Estimates, from a fitted model

# ML-estimated static dielectric constant
Na2ReO3: 11.2
AgO2 [I41/a]: 11.4
CsVAs3HO10: 8.7
Ba2Dy0.7Pr0.3TaCe0.018O6.04: 36.6
ZnCu2Ge2O7: 8.8
YCO3: 9.7
Bi0.8Sb0.2I3: 10.1
LiNbCoS4: 17.6
Bi2KNbO6: 55
Sr5Ta2.11Nb1.89O15: 34.9
Ba3Ta2I3F13: 8.8
MnNd2NiO6: 18.5
Ba2NiGe2O7: 9.0
Dy2CuO4: 16.5
PbTi0.4Sn0.6O3: 690
Zn0.2Sr0.8O: 13.4
Mn0.37Ni0.63O: 14.5
KSe3: 10.1
CeNbZrO6: 30.4
ErMg2Hg2RhO7: 11.5
Cd2Te3S8: 19.5
YVRuS6: 17.0
YbNbTiO6: 27.2
Ba2YbNb0.4Ta0.6Ce0.018O6.04: 32.1